Estimates for ideal, clean interfaces

Q: What does ML-predicted r2SCAN+rVV10 give for a C15 ZrW₂(100)/rhombohedral NaInS₂(101̄4) junction (remark: this method failed a lab check: work of separation)?
A: The ideal work of separation (W_sep) is 2.6 J/m².

Q: What does ML-predicted r2SCAN+rVV10 give for a cubic YIr₂(110)/orthorhombic Ca₃AsN(100) junction (remark: this method failed a lab check: work of separation)?
A: The ideal work of separation (W_sep) is 2.2 J/m².

Q: What does ML-predicted r2SCAN+rVV10 give for R3m NiS(10-11) on P2/c GdTaO4(010) (remark: this method failed a lab check: work of separation)?
A: The ideal work of separation (W_sep) is 0.5 J/m².

Task: estimate the ML-predicted r2SCAN+rVV10 result for a tetragonal CuAlSe₂(101)/anti-bixbyite Mg₃P₂(110) junction.
Answer: ideal work of separation (W_sep) 1.2 J/m²